Surrogate-model predictions

ML-r2SCAN+rVV10 run on Mo₃B₂(110)/CaMg₂Bi₂(0001) (remark: this method failed a lab check: work of separation) finished: work of separation = 1.98 J/m²
ML-r2SCAN+rVV10 run on CaAg(010)/Cu₂HgSiS₄(010) (remark: this method failed a lab check: work of separation) finished: work of separation = 1.16 J/m²
ML-r2SCAN+rVV10 run on LiTl(111)/CsF(110) (remark: this method failed a lab check: work of separation) finished: work of separation = 0.85 J/m²
ML-r2SCAN+rVV10 run on Ca(001) on top of HfGeO₄(001) (remark: this method failed a lab check: a work of adhesion's change between two substrates) finished: work of separation = 2.81 J/m²
ML-r2SCAN+rVV10 run on Pd₃Sn(100)/ZrRh₃(100) finished: work of separation = 4.94 J/m²
ML-r2SCAN+rVV10 run on Pnma Ni2Ge(100) on Pnma IrGe(011) finished: work of separation = 2.49 J/m²
ML-r2SCAN+rVV10 run on Fm-3m NiSi2(110) on P213 RhSi(110) finished: work of separation = 2.36 J/m²
ML-r2SCAN+rVV10 run on Pm-3m CsPbF3(110) on Pnma Sb2Se3(100) finished: work of separation = 0.24 J/m²
ML-r2SCAN+rVV10 run on V₂C(010)/Ti₂AlN(0001) finished: work of separation = 4.82 J/m²
ML-r2SCAN+rVV10 run on Pm-3m ScAl3(110) on Pbam Ca2SnO4(010) (remark: this method failed a lab check: work of separation) finished: work of separation = 3.05 J/m²
ML-r2SCAN+rVV10 run on LaAsTe(001)/RuGa₂(001) finished: work of separation = 1.49 J/m²
ML-r2SCAN+rVV10 run on YPt₂(100)/Fe₃Si(100) finished: work of separation = 4.1 J/m²
ML-r2SCAN+rVV10 run on FeBO₃(10-14)/Cr₂O₃(10-11) finished: work of separation = 1.25 J/m²
ML-r2SCAN+rVV10 run on Tc(10-11)/BeO(10-10) (remark: this method failed a lab check: work of separation) finished: work of separation = 1.53 J/m²
ML-r2SCAN+rVV10 run on LaNi₂(110)/Al(100) finished: work of separation = 2.94 J/m²
ML-r2SCAN+rVV10 run on Pd₃Sn(100)/PbSe(100) (remark: this method failed a lab check: work of separation) finished: work of separation = 1.83 J/m²
ML-r2SCAN+rVV10 run on Pd₃S(111)/TaRu(110) finished: work of separation = 4.28 J/m²
ML-r2SCAN+rVV10 run on Fe(110)/Lu₂O₃(110) (remark: this method failed a lab check: work of separation) finished: work of separation = 1.26 J/m²
ML-r2SCAN+rVV10 run on P6222 NbSi2(10-10) on Pm-3m HoRh(110) finished: work of separation = 3.48 J/m²
ML-r2SCAN+rVV10 run on TiRu(111)/Ca₂SnO₄(010) (remark: this method failed a lab check: work of separation) finished: work of separation = 3.34 J/m²
ML-r2SCAN+rVV10 run on NdGa₂(0001)/Re(0001) finished: work of separation = 3.61 J/m²
ML-r2SCAN+rVV10 run on F-43m InP(110) on Pna21 ZnCl2(010) finished: work of separation = 0.72 J/m²
ML-r2SCAN+rVV10 run on monoclinic MoO₂(010)/PtCoO₂(01-12) finished: work of separation = 1.03 J/m²
ML-r2SCAN+rVV10 run on Nb(110)/tetragonal ZrO₂(100) (remark: this method failed a lab check: work of separation) finished: work of separation = 1.99 J/m²